Estimates, from a fitted model

ML-estimated lattice part of the thermal conductivity [W m⁻¹ K⁻¹]
cerium lanthanum iron antimonide Ce₀.₂₇₃La₀.₆₃₇Fe₄Sb₁₁.₉₇ 1.38
Bi₂Ge₃Rh 1.62
cesium manganese europium antimonide Cs₂Mn₂Eu₃Sb₄ 1.02
Ge₀.₁₈Sn₀.₈₂Sb₂Te₄ 0.483
cobalt manganese selenide CoMnSe₂ 2.99
intermetallic BeCu₀.₄Pd₀.₆ 9.1
CaCo₁.₈₆As₁.₆W₀.₄ 4.15
intermetallic Sn₃Ru 1.77
thulium iron silicide TmFe₂Si₂ 10.3
silver molybdenum sulfide AgMoS₂ (space group R3m, #160) 1.78
Sr₀.₉₄Fe₄As₀.₄Sb₁₁.₆₈ 1.64
Ca₀.₉₁₁₈Er₀.₀₂₈₂Sb₁₂.₀₇Os₄ (space group Im3̄, #204) 1.64
tantalum cobalt iron antimonide Ta₀.₈₁Co₀.₂Fe₀.₈Sb 4.22
terbium iron antimonide TbFe₄Sb₁₂ 1.27
cesium gadolinium iridium oxide Cs₄GdIrO₅ 1.23
magnesium phosphide MgP₂ 8.8
intermetallic AlPtOs₂ 7.9
calcium zinc palladium phosphide CaZn₀.₈Pd₀.₂P₂ 2.39
intermetallic TlGa₅Ni 1.77
Ag₂BaGeTe₄ 0.398
neodymium zinc antimonide Nd₂Zn₅Sb 2.33
BiTe₀.₅₈S₀.₄₂ 0.467
strontium mercury oxide SrHg₂O₂ 1.71
PdSeSi 9.5